SrSc2Nb14Pt8C7 (R32) by ML-r²SCAN → ε_2 at 1.5 eV excluding the intraband (Drude) term 27
Ti2Nb2BPd4 (Fmmm) by ML-r²SCAN → ħω of the lowest plasmon 12 eV
V(110)/Ti-terminated Mn5Si3-structured Ti5Si3(0001) stack by ML-r²SCAN+rVV10 (remark: this method failed a lab check) → contact angle θ 71 deg
Ca2RhPt (P-3m1) by ML-r²SCAN → spectral width of the hyperbolic regime 0.00 eV
Ta3Ga3Ag2Pt (#174) by ML-r²SCAN → visible light transmission (VLT) through a 10 nm film 21 %
Cs3ZnH5 (#140) by ML-r²SCAN with spin–orbit coupling → conduction-band spin-splitting coefficient α 0.000 eV Å
MgWMo2Se6 (#2) by ML-r²SCAN+rVV10 → single-crystal elastic constant C12 34 GPa
Pt3Al5In (C2/c) by ML-r²SCAN → imaginary part of the dielectric function at 633 nm 6
Fe3GeS2 (#194) by ML-r²SCAN+rVV10 → longitudinal sound velocity 4.5 km s⁻¹
In3YO4 (#8), T/K = 300 by ML-r²SCAN → median mean free path of heat-carrying phonons 52 nm
Ca5Se4Te (#71) by ML-r²SCAN+rVV10 → F_vib including zero-point energy at 1000 K -418 meV/atom
Cd2CoSbO6 (#1) by ML-HSE06 → predicted minimum direct band gap 2.7 eV
Mg5SeS5 (#12) by ML-r²SCAN → bulk modulus 68 GPa
Ca3Nb2MoO24 (C2/c) by ML-r²SCAN → T_D derived from the average phonon frequency 738 K
SbNb3O6 (#2) by ML-r²SCAN → N(E_F) 0.15 per eV per atom
C16H11CdIN2O (#5) by ML-r²SCAN+rVV10 shifted to the HSE06 gap → Abbe number (ν_d) 10